crystal  space group  system  functional  remark  result
non-crystalline Ni52Zr8H40 (at.%, density 1.590 g/cm³)  -  -  ML-r2SCAN+rVV10  a learned potential made the glass  Young's modulus 88 GPa
Al3 Pd1  P63cm  -  ML-DFT (r2SCAN)  -  electrical resistivity at 300 K 16 μΩ cm
(100) C6H5IO surface  P21/c  from the bulk band edges  ML-hybrid DFT (HSE06)  -  ionization energy 5.8 eV
Hf3 O8 Si2  P21/c  -  ML-r2SCANh  -  predicted bandgap energy 2.2 eV
tetragonal RuO2(100) contact to rhombohedral Ga2O3(01-12)  -  -  ML-r2SCAN+rVV10 with HSE06 band edges  this method failed a lab check  Ec − EF at the interface 1.8 eV
Ba1 S7 Si2 Zn2  Cmcm  neutral point defect V_Ba, Ba-rich  ML-DFT (r2SCAN)  -  defect formation energy 7.9 eV
lithium zinc nitride  Pna21  -  ML-DFT (r2SCAN)  -  B0 117 GPa
non-crystalline Ge28Sb25Te18Se29 (at.%)  -  -  ML-r2SCAN with HSE06's shift  a learned potential made the glass; this method failed a lab check  predicted E_Tauc 0.6 eV
scandia  Pbcn  point defect Sn_Sc  ML-r2SCAN with HSE06 band edges  further charges may be stable  (+1/0) CTL above the VBM 4.6 eV
face-centered cubic aluminum  -  dilute Pd dopant  ML-DFT (r2SCAN)  -  solution energy relative to the elemental solute -1.5 eV
Be3 F13 Rb1 Sr3  Pnma  -  ML-DFT (r2SCAN)  -  mh 26 m_0
In8 Mg2 Pd1 Te4  P31m  -  ML-r2SCAN+rVV10  -  formation energy -0.4 eV per atom